Machine-learning estimates, not calculations

Compound & Symmetry & System & Theory & Result \\
\hline
Si2N2O & Cmc21 & Nb_Si-V_Si complex & ML-predicted HSE06 & binding energy (positive if they attract) (Nb_Si(+1) + v_Si(0) → Nb_Si–v_Si(+1)) 1.49 eV \\
bulk hexagonal BN & - & Zr substituting for B beside P replacing a N atom & ML-predicted HSE06 & binding energy in the neutral charge state 0.7 eV \\
rhombohedral YOF & - & interstitial Na in the +1 charge state & estimated HSE06 & hopping barrier for long-range diffusion 1.92 eV \\
wurtzite AlN & - & C_Al-V_Al pair & ML-estimated HSE06 & association energy for C_Al(-1) + v_Al(-3) → C_Al–v_Al(-4) -0.23 eV \\